Surrogate-model predictions

Q: What does estimated r2SCAN+rVV10 give for Ba₂OTe(001)/RbTmO₂(0001)?
A: The W_sep is 0.27 J/m².

Q: What does estimated r2SCAN+rVV10 give for P6/mmm TaB2(10-11) on P212121 BeO2H2(001) (remark: this method failed a lab check: work of separation)?
A: The W_sep is 0.78 J/m².

Q: What does estimated r2SCAN+rVV10 give for FeNi₃(100)/V(100)?
A: The W_sep is 4.96 J/m².

Q: What does estimated r2SCAN+rVV10 give for P6/mmm ThNi2(10-10) on I4/mmm Bi2O2Te(101) (remark: this method failed a lab check: work of separation)?
A: The W_sep is 2.08 J/m².

Q: What does estimated r2SCAN+rVV10 give for I4/mmm La2BiO2(103) on I4/mmm La2O2Te(103) (remark: this method failed a lab check: work of separation)?
A: The W_sep is 1.6 J/m².

Task: estimate the estimated r2SCAN+rVV10 result for C2/m TaSb2(001) on Pmc21 AlGaN2(100) [wurtzite (11-20)] (remark: this method failed a lab check: work of separation).
Answer: W_sep 2.19 J/m²

Task: estimate the estimated r2SCAN+rVV10 result for MgO(100)/InGaSb₂(001) [zincblende (100)].
Answer: W_sep 0.42 J/m²

Q: What does estimated r2SCAN+rVV10 give for Hf(10-11)/HfRu(100)?
A: The W_sep is 5.71 J/m².

Q: What does estimated r2SCAN+rVV10 give for TaO₂(110)/cubic C(110) (remark: this method failed a lab check: work of separation)?
A: The W_sep is 2.27 J/m².

Q: What does estimated r2SCAN+rVV10 give for Co(0001) on KBr(001) (rock salt structure) (remark: this method failed a lab check: a work of adhesion's change between two substrates)?
A: The W_sep is 0.42 J/m².

Task: estimate the estimated r2SCAN+rVV10 result for I4/mcm KN3(112) on Pbca PdSe2(001).
Answer: W_sep 0.31 J/m²

Q: What does estimated r2SCAN+rVV10 give for PdSb₂(111)/MgB₂(0001)?
A: The W_sep is 2.6 J/m².

Task: estimate the estimated r2SCAN+rVV10 result for P6/mmm LaCu2(0001) on Im-3m Li(111).
Answer: W_sep 1.99 J/m²

Q: What does estimated r2SCAN+rVV10 give for Nb₅Se₄(100)/V₃Sb(110)?
A: The W_sep is 3.16 J/m².

Task: estimate the estimated r2SCAN+rVV10 result for a Sr(111) coating on Ta₂O₅(110) (remark: this method failed a lab check: a work of adhesion's change between two substrates).
Answer: W_sep 1.86 J/m²

Task: estimate the estimated r2SCAN+rVV10 result for a TiN(001) coating on Nb₂C(01−11) (remark: this method has passed no lab check, and failed one on pairs that react).
Answer: W_sep 2.9 J/m²

Q: What does estimated r2SCAN+rVV10 give for YB₆(111)/YCu₅(0001)?
A: The W_sep is 2.73 J/m².

Q: What does estimated r2SCAN+rVV10 give for Pd₂B(010)/SrNb₄O₆(001)?
A: The W_sep is 1.48 J/m².

Task: estimate the estimated r2SCAN+rVV10 result for InF₃(10-14)/CaCO₃(10-14).
Answer: W_sep 1.68 J/m²

Task: estimate the estimated r2SCAN+rVV10 result for YSi(111)/PtSb(10-10).
Answer: W_sep 1.54 J/m²

Task: estimate the estimated r2SCAN+rVV10 result for Fm-3m Co2MnSi(110) on P63/mmc Zr(10-11).
Answer: W_sep 4.14 J/m²

Q: What does estimated r2SCAN+rVV10 give for Cr₃C₂(001)/Pd₄Se(100)?
A: The W_sep is 4.43 J/m².

Q: What does estimated r2SCAN+rVV10 give for R-3m Bi(0001) on Cmcm Nb2B3(010)?
A: The W_sep is 1.59 J/m².

Q: What does estimated r2SCAN+rVV10 give for Zr₃O(11-23)/hexagonal Co(10-10)?
A: The W_sep is 4.2 J/m².